## crystalline AlW/amorphous Al2O3 gate stack
ML-r2SCAN results
remark: a learned potential made the glass; this method failed a lab check
effective work function: 3.88 eV

## crystalline Ru3MoN4/amorphous Al2O3 gate stack, with 4.5 interfacial O atoms per nm²
ML-r2SCAN results
remark: a learned potential made the glass; this method failed a lab check
effective work function: 5.48 eV

## Ir3Al/amorphous HfSiO4 gate stack, with 7 interfacial O atoms per nm²
ML-r2SCAN results
remark: a learned potential made the glass; this method failed a lab check
effective work function: 5.42 eV

## crystalline W3MoC4/amorphous HfO2 gate stack, with 4.5 interfacial O atoms per nm²
ML-r2SCAN results
remark: a learned potential made the glass; this method failed a lab check
effective work function: 5.22 eV

## crystalline W3ZrC4 on amorphous ZrO2 with 4.5 O/nm² between them
ML-r2SCAN results
remark: a learned potential made the glass; this method failed a lab check
effective work function: 3.96 eV

## PtZr/amorphous SiO2 gate stack
ML-r2SCAN results
remark: a learned potential made the glass; this method failed a lab check
effective work function: 3.70 eV

## Ni3Mo on amorphous Al2O3
ML-r2SCAN results
remark: a learned potential made the glass; this method failed a lab check
effective work function: 4.40 eV

## BaSi/amorphous ZrO2 gate stack
ML-r2SCAN results
remark: a learned potential made the glass; this method failed a lab check
effective work function: 3.56 eV